Surrogate-model predictions

When the YPt3 (100) (Pm-3m)/Li (110) (Im-3m) interface is calculated with surrogate r²SCAN+rVV10, the work of separation (WoS) is 3.71 J m⁻². We ran surrogate r²SCAN+rVV10 on Ibam V6Si5(010) on P2/c MgWO4(110) (remark: this method failed a lab check: work of separation) and found that its work of separation (WoS) is 2.04 J m⁻². We ran surrogate r²SCAN+rVV10 on the V2GaC (0001) (P63/mmc)/Cr2AlC (0001) (P63/mmc) interface and found that its work of separation (WoS) is 6.76 J m⁻². When the FeCo (110) (Pm-3m)/NiTe2 (0001) (P-3m1) interface is calculated with surrogate r²SCAN+rVV10, the work of separation (WoS) is 2.11 J m⁻².